{"formula": "triclinic Bi2CoSnO6", "sg": "P-1, triclinic", "xc": "ML-r2SCAN+U", "modulus of elasticity in shear [GPa]": 46}
{"formula": "orthorhombic CsMg4Sb2P", "sg": "Fmm2, orthorhombic", "xc": "ML-r2SCAN+rVV10", "effective mass of holes [m0]": 0.8}
{"formula": "amorphous Hf20.5Si14.2O56.8N8.5", "xc": "ML-r²SCAN", "remark": "a learned potential made the glass", "dielectric constant κ (static)": 12}
{"formula": "SrxCa1−xSnO3 (x = 0.5)–BaxSr1−xZrO3 (x = 0.5) heterointerface on SrTiO3(001)", "xc": "an ML model of a dielectric-dependent hybrid + SOC", "remark": "this method failed a lab check", "conduction band discontinuity ΔEc (positive if higher in Ba0.5Sr0.5ZrO3) [eV]": 1.0}